Machine-learning estimates, not calculations

Calculations on a pair made of Te substituting for N and F substituting for O in sinoite (Si$_2$N$_2$O) with surrogate HSE06 yield a binding energy (positive if they attract) (F_O(-1) + Te_N(-1) → F_O–Te_N(-2)) of 0.46 eV.

With estimated HSE06, we obtain for a pair made of a Ga antisite on the As site and C substituting for Ga in GaAs a binding energy (positive if they attract) (Fermi level at the valence band's top) of 1.03 eV.

Calculations on Ca on In's site next to Lu on Ga's site in InGaZnO4 in P2/m (an ordered alloy) with ML-predicted HSE06 yield a binding energy (positive if they attract) (between neutral defects) of 0.12 eV.

Calculations on As on O's site next to N on O's site in θ-Al2O3 in C2/m with ML-predicted HSE06 yield a binding energy (positive if they attract) (between neutral defects) of 1.8 eV.

Calculations on a pair made of a Cu interstitial defect and S at a substitutional site in Si with surrogate HSE06 yield a binding energy (positive if they attract) (between neutral defects) of 1.14 eV.

Calculations on a pair made of W substituting for Hf and Ti substituting for Hf in ordered Hf$_{0.5}$Zr$_{0.5}$O$_2$ in Pc, No. 7 (atomically ordered alloy) with ML-estimated HSE06 yield a binding energy (positive if they attract) (between neutral defects) of 0.11 eV.

Calculations on a pair made of a F interstitial defect and a Cu interstitial defect in monoclinic HfO$_2$ in P2$_1$/c, No. 14 with ML-HSE06 yield a binding energy (positive if they attract) (between neutral defects) of 4.36 eV.

Calculations on a pair made of a vanadium interstitial defect and Ge substituting for Ga in GaN with ML-HSE06 yield a binding energy (positive if they attract) (Ge_Ga(+1) + vanadium_i(0) + e⁻ → Ge_Ga–vanadium_i(0)) of 0.31 eV.